formula  functional  interface energy E_int [J/m2]
VIr on β-Ga2O3(-201)  ML-DFT-r2SCAN  0.9
YC2 on GaSb(110)  ML-DFT-r2SCAN  -0.1
6H-SiC(000-1)–Mo interface  ML-DFT-r2SCAN  1.8
N-terminated diamond(111)–V2B3 interface  ML-DFT-r2SCAN  5.0